Machine-learning estimates, not calculations

I4₁md TaAs(101)/Ibam Ti₆Ge₅(011) interface by estimated r2SCAN+rVV10 -> work of separation 2.96 J/m²
Tl(0001)/Ta-terminated Ta₂N(0001) by estimated r2SCAN+rVV10 (remark: this method has passed no lab check, and failed one on pairs that react) -> work of separation 2.33 J/m²
Pnma CuSbS₂(001)/P4mm PbTiO₃(100) interface by estimated r2SCAN+rVV10 -> work of separation 0.58 J/m²
Fd-3m MgCu₂(110)/Pnnm Pd₂B(110) interface by estimated r2SCAN+rVV10 -> work of separation 3.12 J/m²
Cmme Pb2OClF(010) on Fd-3m Ge(110) by estimated r2SCAN+rVV10 -> work of separation 0.63 J/m²
Pm-3m YAg(110) on Fd-3m ZrW2(110) by estimated r2SCAN+rVV10 -> work of separation 3.19 J/m²
P42/nmc Nb4O5(101) on P6/mmm NdGa2(10-12) by estimated r2SCAN+rVV10 -> work of separation 2.47 J/m²
R-3m NaYS₂(10-14)/Pnma LaScO₃(001) interface by estimated r2SCAN+rVV10 -> work of separation 1 J/m²
P6/mmm YCo₅(0001)/P6/mmm TaB₂(0001) interface by estimated r2SCAN+rVV10 -> work of separation 5.08 J/m²
Mo(110)/Y-terminated YB₂(11−21) by estimated r2SCAN+rVV10 (remark: this method has passed no lab check, and failed one on pairs that react) -> work of separation 2.4 J/m²
P-3m1 HfS2(0001) on P-62m CaAgAs(10-10) by estimated r2SCAN+rVV10 -> work of separation 0.68 J/m²
Fm-3m RbBr(110)/R-3m KLaTe₂(10-14) interface by estimated r2SCAN+rVV10 -> work of separation 0.29 J/m²